# Values estimated by a neural network for materials that may not exist (not simulated directly)

Within ML-r2SCAN with HSE06's shift, amorphous Co66Hf34 oxynitride with 50% N (remark: a learned potential made the glass; this method failed a lab check) is found to have a predicted Tauc gap of 2.95 eV.
Within ML-DFT-HSE06, Rb2CuPdF6 [I4/mmm] is found to have a predicted band gap of 3.17 eV.
a PdTe2 contact to monolayer phosphorene was studied in ML-r2SCAN+rVV10, where its unrelaxed work of separation equals 0.33 J/m².
Within ML-r2SCAN+rVV10, Ni8H10BaN4O8 [P-1] is found to have a shear modulus of 22.5 GPa.
Within ML-DFT-r2SCAN, Be2Si7Pb7N20 [P1] (remark: without LO-TO splitting) is found to have a top optical phonon of 1071 cm⁻¹.
Within ML-r2SCAN+U, VCu2Si3Sn2O12 [P-1] is found to have a predicted band gap of 0.63 eV.
Within ML-DFT-r2SCAN, cadmium aluminum selenide [I-4] is found to have an energy of formation of -0.97 eV per atom.
Within ML-DFT-r2SCAN, BaAu2SiSe4 [I222] is found to have an electronic permittivity by r2SCAN of 6.78.
Within ML-DFT-r2SCAN, YMg2ScPt11Rh5 [P-6m2] is found to have an energy of formation of -0.61 eV per atom.
Within ML-r2SCAN+U on a learned potential's paths, O vacancy migration in Ba2SnSi2O8 [P4bm] (ion charge: -2, path: the easiest) is found to have a migration barrier of 0.55 eV.
melt-quenched amorphous Nb–Ga–S (58 at.% Nb, 11 at.% Ga and 31 at.% S) was studied in ML-r2SCAN+D3 (remark: a learned potential made the glass), where its predicted gap without tail states equals 2.60 eV.
The (100) face of lithium hafnate [Pnma] was studied in ML-r2SCAN+rVV10, where its surface energy equals 1.09 J/m².